Approximate values from a learned model for materials that may not exist.

At the ML-r²SCAN level, Cu with Ca in solid solution (800 K) shows a ΔG_seg (bulk → GB) of -1.33 eV.
According to ML-r²SCAN, amorphous Al2O3-ZrO2-HfO2-TiO2 (28.7 mol% HfO2, 19.8 mol% Al2O3 and 13.2 mol% TiO2, balance ZrO2) (remark: a learned potential made the glass) has an ε(0) of 17.8.
According to ML-r2SCAN+rVV10 with HSE06 band edges, P63/mmc Ru(0001) on P42/mnm FeF2(101) (remark: this method failed a lab check) has a Φ_Bn of 2.36 eV.
At the ML-r²SCAN level, a (0001)-oriented surface of La8Si2C7 in P-3m1 shows a work function Φ of 2.93 eV.
At the ML-r2SCAN+rVV10 level, C7H11N3O3 in P-1 shows an effective mass of holes of 8.3 m₀.
According to ML-r2SCAN on a learned potential's paths, scandium interstitial migration in ScHfPdCu in F-43m (path: the easiest) has an activation barrier for hopping of 0.47 eV.
According to ML-r2SCAN with HSE06 band edges, Ga on Se's site in SrCuSbOSe2 in P21/m (in the growth that favours it most) (remark: further charges may be stable) has a formation energy with the Fermi level at midgap of 2.97 eV.
At the ML-r2SCAN with HSE06's shift level, amorphous P2O5-Ga2O3-WO3-TeO2 (29.8 mol% Ga2O3, 24.2 mol% WO3 and 14.5 mol% TeO2, balance P2O5) (remark: a learned potential made the glass; this method failed a lab check) shows a predicted E_g (Tauc) of 4.41 eV.
According to ML-r²SCAN, Cu2CrO5 in C2/c has a bulk modulus B of 99 GPa.
According to ML-r²SCAN, Pd4PtCu5 in P4/mmm has a formation energy per atom of -0.11 eV atom⁻¹.
At the ML-r²SCAN level, Ti2Fe2Co2NiAl in P-4m2 shows an ω_p of 3.34 eV.
According to ML-r²SCAN, a (0001)-oriented surface of Tb3Mn2C6 in P6_3/m has a surface formation energy of 1.62 J/m².
According to ML-r2SCAN on a learned potential's paths, oxygen vacancy diffusion in CaTi2O4 in I2_12_12_1 (ion charge: -2, path: the easiest) has an activation barrier for hopping of 1.04 eV.
At the ML-r²SCAN level, the Zr3Nb/amorphous SiO2 interface (remark: a learned potential made the glass) shows an unrelaxed work of adhesion of 3.11 J/m².
According to ML-RPBE, a (001)-oriented surface of Co5Si in Pmmn has a DFT-RPBE adsorption energy E_ads of H of -0.41 eV.
At the ML-HSE06 + spin-orbit coupling level, the Ge0.75Si0.25/In0.25Ga0.75As0.625P0.375 heterojunction, (110) orientation, at the in-plane lattice constant of Ge (remark: this method failed a lab check) shows a valence band lineup (Si0.25Ge0.75 measured from In0.25Ga0.75As0.625P0.375) of 0.51 eV.
At the ML-r2SCAN+rVV10 level, amorphous ZnO-GeO2-SiO2 (37 mol% GeO2 and 12 mol% SiO2, balance ZnO) (remark: a learned potential made the glass) shows a ρ of 4.61 g/cc.
According to ML-r²SCAN, Pb16Zr15MoO48 in P1 has a predicted electronic band gap of 0.89 eV.
At the ML-r2SCAN+D4 level, Ga6ThTe8 in P2_12_12 shows a lattice contribution to the thermal conductivity at 300 K (directional average, single isotope per element, r2SCAN + BTE) of 1.30 W/m·K.
At the ML-r²SCAN level, Y2Cd3PtGe4 in P-4m2 shows an ω_p of 3.83 eV.
At the ML-r²SCAN level, Cs9Ge2TeIO11 in P3m1 shows a lattice contribution to the thermal conductivity at 300 K (directional average, single isotope per element, r2SCAN + BTE) of 0.53 W/m·K.
At the ML-r2SCAN with HSE06 band edges level, the VPd3/3C-SiC (001) interface (remark: this method failed a lab check) shows a Φ_Bn of 0.70 eV.
At the ML-r²SCAN level, a (10-10)-oriented surface of Hf6RuRh2 in P-62m shows a work function Φ of 3.78 eV.
At the ML-r²SCAN level, Ca2GeSiP4 in I-4 shows a r2SCAN electronic dielectric constant of 8.6.
According to an ML model of a dielectric-dependent hybrid + spin-orbit coupling, the BaZrO3/PbSnO3 heterojunction, (001) orientation, at the in-plane lattice constant of Ca0.5Pb0.5Zr0.5Ge0.5O3 (remark: this method failed a lab check) has a valence band lineup (BaZrO3 measured from PbSnO3) of -0.84 eV.
According to ML-RPBE, a (111)-oriented surface of ZrGa12CuRe6 in Fmm2 has a DFT-RPBE adsorption energy E_ads of O of -0.51 eV.
According to ML-HSE06 with spin-orbit coupling, K2PdWS4 in Fddd has a predicted electronic band gap of 1.79 eV.
At the ML-r²SCAN level, the (101) surface of ZrMnGa2 in P4/mmm shows a surface formation energy of 1.56 J/m².
At the ML-r2SCAN+rVV10 with HSE06 band edges level, a tellurium vacancy (VTe) in BaAgScTe3 in P2_1/m (remark: further charges may be stable) shows a (0/1-) CTL above the VBM of 0.97 eV.
According to ML-r2SCAN+rVV10 with HSE06 band edges, SrF2 (111) (fluorite structure) covered by Re (0001) has a Φ_Bn of 3.38 eV.
At the ML-r2SCAN+rVV10 level, NbO (110) (niobium monoxide structure) covered by Rh (111) (remark: this method failed a lab check) shows an ideal work of separation (W_sep) of 3.95 J/m².
At the ML-r2SCAN+rVV10 level, YB-ended YB2 (11−21) (aluminium diboride structure) covered by Ta (110) (remark: this method failed a lab check) shows an ideal work of separation (W_sep) of 3.89 J/m².